Estimated by a model fitted to DFT

wurtzite AlN, nearest-neighbour pair of the Mn_Al substitutional defect and an empty N lattice site; ML-HSE06; binding energy (positive if they attract) (Mn_Al(+1) + v_N(+2) → Mn_Al–v_N(+3)) 0.35 eV
baddeleyite-type HfO2, Cd atom occupying a Hf site next to substitutional Sr on the Hf sublattice; ML-HSE06 (remark: shallow levels aren't counted); energy of the 0/-1 transition below the conduction band bottom 4.73 eV
HfZrO4 in Pc, rhenium on the hafnium site beside a Ge_Zr substitution, an ordered alloy; surrogate HSE06 (remark: shallow levels aren't counted); +1/0 level relative to the VBM 3.82 eV
4H-SiC in P63mc, B at a site normally held by Si and one Au atom in place of a host C atom side by side; ML-HSE06; binding energy (positive if they attract) (Au_C(0) + B_Si(-1) → Au_C–B_Si(-1)) 1.46 eV
zinc-blende InP in F-43m, substitutional Zn on the In site in the first coordination shell of Si on the P sublattice; ML-predicted HSE06; stabilization energy of the pair in Si_P(-1) + Zn_In(-1) + 4 h⁺ → Si_P–Zn_In(+2) 0.44 eV
α-Al2O3 in R-3c, Sr_Al-Zr_Al complex; ML-HSE06; pair binding energy at total charge +2 0.15 eV
wurtzite GaN, tin replacing a gallium atom beside a Cu_Ga substitution; estimated HSE06; binding energy associated with Cu_Ga(0) + Sn_Ga(+1) → Cu_Ga–Sn_Ga(+1) 0.12 eV
monoclinic ZrO2, Ge_Zr-W_Zr complex; estimated HSE06; binding energy (positive if they attract) (between neutral defects) 0.2 eV
bulk hexagonal BN, nearest-neighbor pair of Zr on the B site and F replacing a N atom; ML-predicted HSE06; fixed-charge binding energy (q = +1) 2.83 eV